These calculated values have been blurred a little, so none is exact

{"formula": "aluminum nitride (AlN)", "case": "Sc-Si pair (Sc(Al)–Si(Al))", "xc": "approximate HSE06", "binding energy ((Sc(Al)-Si(Al))⁺ from Sc(Al)⁰ + Si(Al)⁺, energy released on pairing) [eV]": -0.27}
{"formula": "ordered Hf0.5Zr0.5O2", "sg": "Pc", "case": "Mg-vacancy pair (Mg(Hf)–V(O)), ordered alloy phase", "xc": "approximate HSE06", "transition level ε(2-/4-) measured from the VBM [eV]": 5.9}
{"formula": "α-quartz silica", "case": "As-F pair (As(Si)–F(O))", "xc": "approximate HSE06", "binding energy (E_F at midgap, energy released on pairing) [eV]": 3.33}
{"formula": "GaN", "sg": "P63mc", "case": "Fe migration by the interstitial mechanism, wurtzite, charge +1, unpaired electrons: 3", "xc": "approximate r²SCAN", "E_m in the (0 0 1) plane [eV]": 0.85}
{"formula": "germanium (Ge)", "case": "C-Li pair (C(Ge)–Li(i))", "xc": "approximate HSE06", "binding energy (neutral defects, energy released on pairing) [eV]": 0.17}
{"formula": "zincblende Si0.5Ge0.5", "case": "Ga-O pair (Ga(Si)–O(i)), ordered alloy phase", "xc": "approximate HSE06", "binding energy ((Ga(Si)-O(i))⁻ from Ga(Si)⁻ + O(i)⁰, energy released on pairing) [eV]": -0.22}
{"formula": "monoclinic HfO2", "sg": "P21/c", "case": "Sr on Hf's site next to W on Hf's site", "xc": "approximate HSE06", "remark": "the host may rearrange around Sr_Hf(0)", "binding energy (neutral defects, energy released on pairing) [eV]": 4.89}
{"formula": "silicon (Si)", "case": "C-N pair (C(i)–N(i))", "xc": "approximate HSE06", "remark": "at or just beyond a band edge in HSE06", "transition level ε(+/0) measured from the VBM [eV]": -0.06}
{"formula": "ZnO", "sg": "P63mc", "case": "Ti migration by the vacancy mechanism, wurtzite, on Zn's site, paired with a vacancy of Zn, charge 0", "xc": "approximate HSE06", "E_m in the (0 0 1) plane [eV]": 2.08}
{"formula": "tetragonal rutile tin dioxide", "case": "Nb-vacancy pair (Nb(Sn)–V(O))", "xc": "approximate HSE06", "transition level ε(3+/+) measured from the VBM [eV]": 2.12}
{"formula": "bixbyite scandium oxide", "case": "F-Mg pair (F(O)–Mg(Sc))", "xc": "approximate HSE06", "binding energy ((F(O)-Mg(Sc))⁰ from F(O)⁺ + Mg(Sc)⁻, energy released on pairing) [eV]": 0.18}
{"formula": "IGZO (InGaZnO4)", "sg": "P2/m", "case": "Sn-Sn pair (Sn(In)–Sn(In)), ordered alloy phase", "xc": "approximate HSE06", "binding energy (neutral defects, energy released on pairing) [eV]": -0.44}